Machine-learning estimates, not calculations

1. rhombohedral Bi$_{2}$Te$_{3}$(0001) covered by orthorhombic AuSn$_{4}$(001): surrogate r2SCAN+rVV10 (remark: this method failed a lab check: work of separation) ideal work of separation 0.4 J m-2
2. cubic InSb(110) covered by A15 Cr$_{3}$Si(110): surrogate r2SCAN+rVV10 (remark: this method failed a lab check: work of separation) ideal work of separation 3.3 J m-2